Machine-learning estimates, not calculations

Pm-3m Po(100) on Pm-3m ZrIr3(110) by ML-r²SCAN+rVV10 → W_sep 2.92 J m⁻²
CoB(001) [Pnma]/ZnTe(100) [F-43m] interface by ML-r²SCAN+rVV10 (remark: this method failed a lab check: work of separation) → W_sep 1.39 J m⁻²
Pm-3m PaIr3(111) on R-3c NaNO3(0001) by ML-r²SCAN+rVV10 (remark: this method failed a lab check: work of separation) → W_sep 1.67 J m⁻²
V(110) [Im-3m]/Al2O3(01-12) [R-3c] interface by ML-r²SCAN+rVV10 (remark: this method failed a lab check: work of separation) → W_sep 2.31 J m⁻²
Pm-3n V3Sb(111) on Im-3m W(110) by ML-r²SCAN+rVV10 → W_sep 4.68 J m⁻²
PrH2(111) [Fm-3m]/TaN(10-10) [P-6m2] interface by ML-r²SCAN+rVV10 → W_sep 2.19 J m⁻²
TiSi2(010) [Cmcm]/NaAlF4(010) [Cmcm] interface by ML-r²SCAN+rVV10 (remark: this method failed a lab check: work of separation) → W_sep 0.66 J m⁻²
PdCu3(100) [Pm-3m]/Pd4S(001) [P-42_1c] interface by ML-r²SCAN+rVV10 → W_sep 3.75 J m⁻²
Hf3Al3C5(0001) [P6_3/mmc]/BaMgF4(010) [Cmc2_1] interface by ML-r²SCAN+rVV10 (remark: this method failed a lab check: work of separation) → W_sep 1.04 J m⁻²
Fm-3m NiSi2(110) on R-3c IrF3(01-12) by ML-r²SCAN+rVV10 (remark: this method failed a lab check: work of separation) → W_sep 1.38 J m⁻²
Pd(110) [Fm-3m]/ScSe(100) [Fm-3m] interface by ML-r²SCAN+rVV10 → W_sep 3.29 J m⁻²
HfGe2(001) [Cmcm]/MoO2(101) [P4_2/mnm] interface by ML-r²SCAN+rVV10 → W_sep 2.08 J m⁻²
TaN-terminated TaN(0001) (ε-TaN type) with an Os(0001) overlayer by ML-r²SCAN+rVV10 (remark: this method has passed no lab check, and failed one on pairs that react) → W_sep 3.46 J m⁻²
Au(110) [Fm-3m]/Ru(0001) [P6_3/mmc] interface by ML-r²SCAN+rVV10 → W_sep 3.14 J m⁻²
Ag2GeS3(110) [Cmc2_1]/MoTe2(0001) [P6_3/mmc] interface by ML-r²SCAN+rVV10 → W_sep 0.3 J m⁻²
Cu2ZnGeSe4(001) [I-42m]/MgMoN2(10-12) [P6_3/mmc] interface by ML-r²SCAN+rVV10 → W_sep 0.61 J m⁻²